# Output of a DFT surrogate for possibly hypothetical materials (not first-principles results)

According to ML-r²SCAN, a dilute Ag solute in Cu has a heat of solution from its element of 0.61 eV.
According to ML-r2SCAN+rVV10, K2SeS2 (Cmc21) has an electron effective mass of 0.56 electron masses.